formula, space group, case, theory, remark, result
Li₂Bi₄O₇, "P2₁/m, monoclinic", -, ML-HSE06 hybrid DFT, -, predicted band gap 3.12 eV
MgAl2C2, P63mc, (10-11) surface, ML-r2SCAN meta-GGA, -, ionization energy 3.80 eV
NiRuZnGa, "Pmmm, orthorhombic", (100)-oriented surface, "ML-BEEF-vdW, on RPBE's structures", -, adsorption energy of OOH by BEEF-vdW 3.26 eV
Sc₅As₄S₂, "C2/m, monoclinic", (130)-oriented surface, an ML model of the study of adsorption in HSE06 (starting from r2SCAN's structures), -, adsorption energy of CH3 by HSE06 0.64 eV
Ta₂Se/1L-MoSSe (S side down) contact, -, -, ML-r2SCAN+rVV10 with HSE06 band edges, this method failed a lab check, electron barrier 0.12 eV
amorphous Cr₀.₅₉Co₀.₂₃B₀.₁₈, -, -, ML-r2SCAN meta-GGA, a learned potential made the glass; the modulus is about 15% above a fully relaxed glass's, Young's modulus 163 GPa
Ru(0001)/1L-SnS contact, -, -, ML-r2SCAN+rVV10, -, unrelaxed work of separation 2.34 J/m²
BaMgZrTe₄, "I-4, tetragonal", (110)-oriented surface, ML-r2SCAN+rVV10, -, surface energy 0.38 J/m²